Crystal	Symmetry	System	Method	Result
CrV$_2$O$_4$	I4$_1$/a, No. 88	-	ML-r2SCAN+U	hole effective mass m$_p$* 5 m_e
Ti$_2$OP$_2$	P1, No. 1	-	ML-DFT-r2SCAN	hole effective mass m$_p$* 0.9 m_e
MgIn4S7	P-3m1	carriers: holes	ML-HSE06 with spin-orbit coupling where it matters, averaged at 300 K, over all directions	⟨m$_h$*⟩ (HSE06) 1.5 m_e
Zn$_4$FeTe$_5$	R3m, No. 160	-	ML-DFT-r2SCAN	hole effective mass m$_p$* 1.7 m_e
Pb$_3$Hf$_2$O$_9$F$_2$	C2/c, No. 15	-	ML-r2SCAN, without spin-orbit coupling, averaged at 300 K, over all directions	average hole effective mass 4 m_e
CuMn3I8	C2/m	-	ML-r2SCAN+U+rVV10	hole effective mass m$_p$* 1.4 m_e
(ClO$_2$)GeF$_5$	C222$_1$, No. 20	-	ML-r2SCAN+rVV10	hole effective mass m$_p$* 25 m_e
Cs$_2$Pt(SeH)$_6$	P2$_1$, No. 4	-	ML-DFT-r2SCAN	hole effective mass m$_p$* 2.9 m_e